Estimates, from a fitted model

Columns: ML-estimated thermal conductivity k [W/(m K)]; ML-estimated Debye temperature [K]; ML-estimated coefficient of linear thermal expansion [10⁻⁶/K]; ML-estimated shear modulus μ [GPa]
EuI3 [R-3]: 1.0 113 26 7.9
Yb0.05LaSc0.95O3: 4.0 517 9 90
PdKSb: 16 178 26 13
CoFe3S4Cl3: 3.1 291 16 23
thiophosphoryl trifluoride: 1.7 180 30 4.8
GaSr2NaO4: 2.7 414 13 48
BiGdS3 [Pnma]: 0.72 228 13 28
MgB2C1.97N0.03: 27 907 7.1 100
ScTmLi2BaF10: 2.1 354 15 29
Hf54Co6.8Os10.2: 6.1 232 7.4 54
KSbAs2S6: 0.9 189 22 10
Cr2MgTe4: 2.2 210 9 22
SnMgSb2: 4.0 218 5.1 17
Zn0.24Ni0.76Se: 9 261 14 31
Fe3Si4Ag4: 4.6 349 15 57
MgGe7: 16 326 13 39
Sm6Sr2Al: 2.2 158 17 15
VLi3Se4: 2.1 167 23 5.8
Ru3N3.71Se0.022O0.198: 18 473 6.6 100
chromium diarsenide: 6.4 431 12 80
Pb2Pd3(SO)2: 1.5 213 13 32
DyCl0.4I2.6: 0.77 120 25 8
Al3.89Sn2.6N0.4: 17 281 15 30
CsPb2Br4.75Cl0.25: 0.27 112 37 7.2
SnFe4Al12: 7.9 500 14 72
Hf2Ba2O5Si2: 7.4 373 10 68
KCaP: 2.8 299 21 16
Cs0.004Cu0.006Bi2S3 [Pnma]: 0.8 194 16 20
KCa12As12: 1.5 293 17 27
Cu3NbS3.82Se0.18 [P-43m]: 3.6 290 11 26
NaZnCl3 [Pm-3m]: 1.0 226 28 10
Ir2YbBa3O9: 1.9 309 10 45